Estimates, from a fitted model

# ML-estimated atomic volume Ω [Å³]; ML-estimated thermal conductivity [W/(cm K)]; ML-estimated polycrystalline bulk modulus [GPa]
Rb2As4Pd3O14 16.00 0.0333 31.1
Li2CF6 10.80 0.0222 20.3
LiNi4Pt 12.04 0.52 164
Ho3NaK4Si3Se13 27.8 0.0079 25.6
Ce2TeI2 36.6 0.0265 24.7
FeRb3F6 18.20 0.0150 36.1
CaYb2CoO5 12.18 0.0324 134
Sc7NiF12 (space group R-3) 13.39 0.0222 76